Estimates, from a fitted model

Columns: ML-estimated band gap [electron volts]; ML-estimated heat of formation [eV/at.]; ML-estimated electronic dielectric constant; ML-estimated bulk modulus [GPa]
NdBiSe2O is 0.73, -1.74, 16.9, 64
monoclinic Mo0.6W0.4O3 (space group P21/c) is 2.50, -2.04, 5.4, 42
Pb0.94Ba0.06TiO3 (space group P4mm) is 3.60, -2.57, 5.8, 76
Zn0.15Mn0.85Ga2Se4 is 2.52, -0.79, 6.5, 44
Cd3GeS5 is 2.62, -0.68, 5.6, 44
In0.1Ga0.9Sb is 0.63, -0.20, 14.7, 55
Co1.73Al1.27O4 is 2.93, -2.30, 4.14, 220
RbEr2Ag3Se5 is 1.78, -1.23, 6.7, 48
Ge0.3Sr0.7Sb2Te4 is 0.41, -0.46, 29.4, 34
Be0.99Zn0.01Te is 2.86, -0.49, 6.8, 65
Ca5Nd4As2P2O21 is 5.31, -3.18, 3.25, 110
Al0.84In0.16N (space group P63mc) is 4.47, -1.37, 4.45, 190
Zn0.968Sb0.032O is 3.28, -1.79, 3.75, 140
EuDy0.25Er0.75CuS3 is 1.81, -1.92, 6.6, 61
Na0.75Cu0.25GaSSe is 2.31, -0.98, 4.97, 39
Cs2Eu3Ge2Se8 is 1.87, -1.46, 5.2, 24
Cd0.1Zn0.9S is 3.39, -1.02, 5.1, 75
TbSc0.4B0.6S3 is 2.07, -1.77, 6.9, 80
DyRbHg2I4O14 is 3.46, -0.95, 3.82, 38
Bi3B(SO)3 (space group P-1) is 1.59, -1.07, 8.3, 51
tetragonal Tl8.97K0.03GdTe6 (space group I4/m) is 0.53, -0.49, 16.3, 29
Ba(ZnN)2 is 1.42, -0.46, 7.2, 90
EuTl2GeS4 is 1.94, -0.99, 6.4, 30
Hf0.4Ge0.6SSe is 1.65, -0.87, 7.1, 29
K0.2Cs0.8Br is 6.82, -2.09, 2.67, 15
SrV2P2Ru2O14 is 1.51, -2.24, 4.26, 80
Cd3Sb4S9 is 1.81, -0.43, 8.7, 30
CsZr1.08W0.92S6 is 1.74, -1.17, 5.5, 21
Sr4TaGaO8 is 4.44, -3.12, 3.82, 120
monoclinic CdLuCl0.96I0.04O2 (space group P21/m) is 4.00, -2.59, 3.75, 80
Ca2Sn0.8Ge0.2 is 0.79, -0.72, 14.8, 36
Cs3BeS3 is 3.45, -1.34, 3.46, 18